Machine-learning estimates, not calculations

According to estimated DFT-r2SCAN, I migration by the vacancy mechanism in AlN in P63mc (wurtzite, on N's site, paired with a vacancy of N, charge +1) has a migration barrier of 4.99 eV.
At the ML-DFT-r2SCAN level, Hf migration by the vacancy mechanism in ZnSe in F-43m (zinc-blende, on Zn's site, paired with a vacancy of Zn, charge -2) shows a migration barrier of 1.75 eV.
According to ML-predicted DFT-HSE06, vacancy-assisted diffusion of substitutional Ca on Y sites in yttrium oxyfluoride (YOF) in R-3m, #166 (rhombohedral, q = -4) has a migration barrier of 2.82 eV.
According to ML-DFT-HSE06, Y migration by the interstitial mechanism in Ge in Fd-3m (diamond-cubic, charge +3) has a migration barrier of 1.41 eV.